Task: estimate the ML-r²SCAN with HSE06's shift result for a-Si-Al-Y-O-N (cation ratio Si:Al:Y = 65:21:14, N/(N+O) = 0.24) (remark: a learned potential made the glass; this method failed a lab check).
Answer: estimated band gap energy by the Tauc method 5.3 eV

Q: What does ML-r²SCAN+rVV10 give for MoSi2(110) covered by Co(0001) (remark: this method failed a lab check)?
A: The W_sep is 4.3 J/m^2.

Q: What does an ML model of a learned potential give for a-SrSiAlOx (Sr:Si:Al = 47:45:8)?
A: The ρ is 3.5 g cm⁻³.

Q: What does ML-r²SCAN with HSE06's shift give for amorphous In32As68 (remark: a learned potential made the glass; this method failed a lab check)?
A: The estimated band gap energy by the Tauc method is 0.8 eV.

Q: What does ML-r2SCAN give for a Mo2NbN3(121) slab (Immm, No. 71)?
A: The WF is 3.7 eV.

Q: What does ML-r2SCAN give for a V2Rh(210) slab (Fd-3m, No. 227)?
A: The WF is 4.2 eV.

Task: estimate the ML-r2SCAN result for a-Ge–Sb–Se–S (18 at.% Ge, 24 at.% Sb, 44 at.% Se and 14 at.% S) (remark: a learned potential made the glass).
Answer: static relative permittivity ε_r 17

Task: estimate the ML-r²SCAN+rVV10 result for amorphous silicon titanium oxide (Si0.7Ti0.3O2) (remark: a learned potential made the glass).
Answer: ΔE_form -3.0 eV per atom

Task: estimate the ML-HSE06+SOC result for the junction between Cd0.1875Zn0.8125Te and In0.1875Al0.8125As0.125Sb0.875, strained to Al0.0625Ga0.9375Sb (001) (remark: this method failed a lab check).
Answer: band offset CBM(In0.1875Al0.8125As0.125Sb0.875) − CBM(Zn0.8125Cd0.1875Te) 0.1 eV

Q: What does ML-r²SCAN+rVV10 give for R-3m NaTlO2(10-14) on Fm-3m SrS(100) (remark: this method failed a lab check)?
A: The W_sep is 0.7 J/m^2.

Task: estimate the ML-r²SCAN with HSE06 band edges result for the NiP/diamond(100) interface (remark: this method failed a lab check).
Answer: n-type SBH 4.4 eV

Task: estimate the ML-r2SCAN result for dilute-limit Pt incorporation in Zr (zirconium) (P63/mmc, No. 194).
Answer: dissolution energy from the elemental solute -1.3 eV

Q: What does ML-r2SCAN give for amorphous Ni64Zr33Co3 (remark: a learned potential made the glass)?
A: The ρ is 8.1 g cm⁻³.

Task: estimate the ML-r2SCAN result for ZnZr2Se4 (Fd-3m, No. 227).
Answer: shear modulus 24 GPa

Q: What does ML-r²SCAN+rVV10 give for a Rb3VBi2(20-1) slab (C2, No. 5)?
A: The specific surface energy is 0.2 J/m^2.

Q: What does ML-r²SCAN+rVV10 give for ordered Cs0.5Rb0.5CaSb (P4/mnc, No. 128)?
A: The bulk elastic modulus is 20 GPa.